Estimates, from a fitted model

For each compound: ML-estimated band gap [eV]; ML-estimated highest phonon frequency [cm⁻¹]; ML-estimated formation enthalpy [eV per atom]
Si2.76Ge0.24N4, 5.19 1100 -1.17
yttrium scandium nitride Y0.9Sc0.1N, 1.63 440 -1.96
GaTlP2S6, 2.79 630 -0.53
SiPdSe4 (No. 12), 1.24 450 -0.41
LaIn3Se6, 1.06 220 -1.05
thallium palladium telluride Tl4PdTe3, 0.23 140 -0.31
sodium cerium silver telluride Na2CeAg3Te4, 0.96 180 -0.82
AlLiP4O12, 8.21 1300 -2.65